Estimated by a model fitted to DFT

Q: What does ML-estimated HSE06 give for interstitial Ru in charge state +1 in zinc-blende CdTe?
A: The migration barrier is 0.79 eV.

Q: What does ML-predicted r2SCAN give for Sn on interstitial sites [0] in SiC (3C)?
A: The migration barrier is 2.21 eV.

Task: estimate the surrogate r2SCAN result for Br_int(+3) in quartz-type GeO2.
Answer: migration barrier 1.2 eV

Task: estimate the ML-predicted HSE06 result for Cu atom at an interstitial site in the +2 charge state in SiO2 (α-quartz).
Answer: migration barrier 0.21 eV

Q: What does ML-predicted r2SCAN give for migration of interstitial Ag in ZrO2 (P42/nmc) (tetragonal, charge +1)?
A: The migration barrier is 1.66 eV.

Task: estimate the estimated r2SCAN result for Re atom at an interstitial site [-1] in zinc-blende ZnTe.
Answer: migration barrier 0.91 eV